The numbers that follow are not calculations or measurements: all are machine-learned estimates of what the specified method would give. Some random noise has been added.

Estimated r2SCAN puts the relaxed separation work (lower of the values for leaving the impurity on the film or on the substrate) for the In(101)/rock salt-type NaF(001) interface with a sheet density of 5.2e14 S atoms per cm² (remark: not checked against measurements) at 0.07 J/m2.
Within estimated r2SCAN, the bulk-to-interface transfer energy (dopant energy at the best interface site minus that in the semiconductor) for N on a host lattice site in the interfacial region of Ti<sub>2</sub>In<sub>5</sub>/Si(111) (remark: an idealized interface) comes to -3.2 eV.
The entry for the Cu(001)/ζ-Fe2N-type V<sub>2</sub>C(111) junction incorporating Zr at an areal density of 13.5 nm^-2 (remark: not checked against measurements) records the estimated r2SCAN relaxed work of separation (impurity left on the energetically preferred surface) as 3.25 J/m2.
This section concerns a chromium interstitial adjacent to a lithium interstitial in zinc blende Si$_{0.5}$Ge$_{0.5}$ (atomically ordered alloy), whose binding energy (positive if they attract) (between neutral defects) in estimated HSE06 is about 0.9 eV.
Within the estimated HSE06 approximation, the binding energy of the complex for neutral pair from neutral constituents (positive = bound) for the Ta_i-Ti_i complex in α-SnO takes the value -0.7 eV.
Q: What is the estimated HSE06 capture energy (drop in energy on adding one neutral interstitial to the neutral cluster) for Au at an interstitial site added to a vacancy with one Bi on neighbouring lattice sites in germanium? A: 3.9 eV.
Estimated r2SCAN | Sb(0001) on B-terminated aluminium diboride-type ZrB<sub>2</sub>(0001) with Mg at 1.00 monolayer coverage between them (remark: not checked against measurements) | interfacial work of separation | 0.68 J/m2
The predicted binding energy (positive if they attract) (between neutral defects) for a defect pair of an Ag-for-Ge substitution and an Au-for-Si substitution (Ag_Ge–Au_Si) in zinc-blende SiGe (an ordered alloy), using estimated HSE06, is 0.4 eV.
The table lists the estimated r2SCAN segregation energy (energy change on moving the dopant from inside the semiconductor to its most stable interface site) for Bi on Si(111) with the Al interstitial at the interface (remark: an idealized interface) as about -1.75 eV.
Using estimated r²SCAN+rVV10, we find that the relaxed adhesion energy (work per area to split the interface, minimized over which surface keeps the impurity) for the Re(0001)-on-X1 oxyorthosilicate-type La<sub>2</sub>SiO<sub>5</sub>(-101) interface carrying 2.8 atoms of Cl per square nanometre (remark: this method failed a lab check: a work of adhesion's change between two substrates) is about 0.5 J/m2.
Evaluating the segregation energy (final minus initial energy as the dopant leaves the semiconductor interior for the best interface site) for an interface between TaAl<sub>3</sub> (relaxed from COD 4312726) and Si(100) containing a single Bi atom replacing Si (remark: an idealized interface) with estimated r2SCAN gives about -0.3 eV.
Estimated HSE06 | vanadium on Si's site next to interstitial Al in zinc-blende SiGe (F-43m, an ordered alloy) | binding energy (positive if they attract) (between neutral defects) | 2.2 eV
If you need the capture energy (drop in energy on adding one neutral interstitial to the neutral cluster) for one C atom in an interstitial position added to a vacancy whose nearest neighbours include one Si in diamond-cubic Ge (Fd-3m), estimated HSE06 gives 4.96 eV.
The neutral-interstitial binding energy obtained with estimated HSE06 for Si containing the Nb_i defect attached to the dopant-decorated vacancy S4V is 0.88 eV.
According to estimated r2SCAN, the relaxed interfacial work of separation for an overlayer of Pb(111) on Nb-terminated aluminium diboride-type NbB<sub>2</sub>(0001) with 6.7e14 Ti atoms per square centimetre at the buried interface (remark: not checked against measurements) equals 2.35 J/m2.
In the estimated HSE06 description of a complex of a substitutional N dopant and a Cu interstitial defect in silicon, the binding energy of the complex (energy released on pairing) for neutral pair from neutral constituents is 1.3 eV.
The short answer is that the estimated r2SCAN interface segregation energy for a single Ru interstitial located at the Ge(100)/Yb<sub>3</sub>Si<sub>5</sub> boundary (remark: an idealized interface) is -3.09 eV.
